largely disordered PtY/amorphous Al2O3 gate stack, with 7 O/nm² at the interface | ML-DFT (r2SCAN) (remark: a learned potential made the glass) | work of separation with slabs frozen at the interface geometry: 3.19 J/m²
Pb3Y/amorphous ZrO2 gate stack | ML-DFT (r2SCAN) (remark: a learned potential made the glass) | work of separation with slabs frozen at the interface geometry: 1.54 J/m²